ML estimates (not calculations)

Calculations on the ML SnSe/Al(110) interface with ML-r²SCAN+rVV10 yield a unrelaxed work of separation of 1.04 J/m². With ML-r²SCAN, we obtain for KZn2F5 (P42/n) (at 300 K) an isotopically pure lattice thermal conductivity of 1.78 W/(m K). With ML-r²SCAN+rVV10, we obtain for a-Nb16.9La11.6Al4.7O66.8 (remark: a learned potential made the glass) a formation energy of -3.26 eV/atom. With ML-r²SCAN, we obtain for TaNi2Rh (Amm2, no. 38) an estimated band gap of 0.00 eV. With ML-r²SCAN with HSE06 band edges, we obtain for Ni at the Mg position (Ni(Mg)) in MgSn2O5 (Cmcm, no. 63) (under the most favorable growth conditions for the defect) (remark: further charges may be stable) a formation energy with Fermi level in mid gap of 0.05 eV. Calculations on Y2Au4HgSn3 (P-4m2, no. 115) with ML-r²SCAN yield a plasma frequency of 4.39 eV. With an ML model of a dielectric-dependent hybrid+SOC, we obtain for the β-(AlxIn1−x)2O3 (x = 0.75)–β-Al0.25In0.25Ga1.5O3 heterointerface, pseudomorphic on β-AlGaO3(001) (remark: this method failed a lab check) an electron barrier from the first layer into the second of -0.79 eV. With ML-HSE, we obtain for Mg2YUO5N (P-1) an estimated band gap of 3.15 eV.